Estimated by a model fitted to DFT

Compound & Functional & Remark & Result \\
\hline
Pt (111) on LaRh (010) & ML-predicted r2SCAN+rVV10 & - & separation work 3.42 J/m2 \\
Al (001)/Mo$_{2}$C (111) (ζ-Fe2N type) interface & ML-predicted r2SCAN+rVV10 & this method has passed no lab check, and failed one on pairs that react & ideal work of separation (W$_{sep}$) 3.46 J/m2 \\
Fm-3m TiC(100) on P63/mmc Hf(0001) & ML-predicted r2SCAN+rVV10 & - & separation work 3.85 J/m2 \\
Pt$_{2}$Si (100) on PbSe (100) & ML-predicted r2SCAN+rVV10 & this method failed a lab check: work of separation & separation work 1.18 J/m2 \\